1. Na$_{2}$Mg$_{3}$F$_{8}$ (space group C2/m): ML-r2SCAN meta-GGA E(VB) − E(VB−1) 0.011 eV
2. SrBNbO$_{5}$ (space group C2/c): ML-r2SCAN meta-GGA E(VB) − E(VB−1) 0.090 eV
3. LiCa$_{4}$(BO$_{3}$)$_{3}$ (space group Ama2): ML-r2SCAN meta-GGA E(VB) − E(VB−1) 0.046 eV
4. gadolinium sesquitelluride (space group Pnma): ML-r2SCAN+rVV10 E(VB) − E(VB−1) 0.238 eV